Values estimated by a neural network for materials that may not exist (not first-principles results).

Task: estimate the ML-r²SCAN result for the PdSn(110) surface (space group P4/mmm).
Answer: γ_surf 0.6 J/m^2

Task: estimate the ML-r²SCAN result for Rb₄ScGa₂F₁₃ (space group I4̄).
Answer: hole eff. mass 38 m_0

Q: What does ML-r²SCAN give for LaNi₅Si₃ (space group Cmcm)?
A: The heat of formation is -0.7 eV per atom.

Task: estimate the ML-r2SCAN+rVV10 result for the scheelite-type LiYF₄(112)/Nb(110) interface (remark: this method failed a lab check).
Answer: ideal work of separation (W_sep) 0.7 J/m^2